| Formula | Space group | Case | Theory | Remark | Result |
|---|---|---|---|---|---|
| Sr$_{4}$BHOsN$_{6}$ | Pnma, #62 | - | ML-DFT-r2SCAN | - | hole effective mass m$_{h}$* 3.6 m0 |
| Tl2PbSnCl6 | P21/c | Pb vacancy | ML-r2SCAN+rVV10 with HSE06 band edges | further charges may be stable | trap level E$_{t}$ − E$_{v}$ (0/-) 0.38 eV |
| Ca$_{3}$La$_{4}$Hf$_{2}$Si$_{4}$N$_{7}$ | F$\bar{4}$3m, #216 | (331) facet | ML-DFT-r2SCAN | - | work function 2.64 eV |
| intermetallic Fe$_{4}$RhAl | F$\bar{4}$3m, #216 | V$_\text{Al}^{0}$ center, Al-rich regime | ML-DFT-r2SCAN | - | defect formation enthalpy ΔH$_{f}$ 2.87 eV |
| 4H-SiC (0001) with a VP$_{4}$ overlayer | - | - | ML-r2SCAN with HSE06 band edges | this method failed a lab check | n-type Schottky barrier height 0.68 eV |
| In2AlCrSe6 | C2/c | (22-1) surface | ML-DFT-r2SCAN | - | surface energy σ 0.40 J/m2 |
| Sm5Ag6Pd2Rh4 | P-43m | (111) surface | ML-RPBE | - | surface energy σ 0.93 J/m2 |
| antifluorite sodium oxide | - | (100) facet, from the bulk band edges | ML-DFT-HSE06 | - | ionisation energy 3.52 eV |
| lanthanum copper silver silicide La$_{2}$CuAgSi$_{2}$ | P$\bar{6}$m2, #187 | - | ML-DFT-r2SCAN | - | shear modulus G 45.8 GPa |
| As$_{3}$IrAu$_{2}$O$_{12}$ | Imm2, #44 | - | ML-DFT-r2SCAN | - | bulk modulus K 64 GPa |
| MgGaVO₄ | P4₁ | - | ML-r2SCAN+U | - | estimated E$_{g}$ 1.55 eV |
| intermetallic Pt$_{2}$Zn$_{3}$ | P$\bar{3}$m1, #164 | (01$\bar{1}$1) facet | an ML model of the study of adsorption in HSE06+D4 (starting from r2SCAN's structures) | - | HSE06-D4 adsorption energy of CO -1.36 eV |